Estimates, from a fitted model

Per our discussion, K₅Dy₂SbW₄O₁₉ has an ML-estimated linear thermal expansion coefficient of 13.8 10⁻⁶/K.
Per our discussion, AgO2Y has an ML-estimated linear thermal expansion coefficient of 7.2 10⁻⁶/K.
Per our discussion, SmVS₄ has an ML-estimated linear thermal expansion coefficient of 16.7 10⁻⁶/K.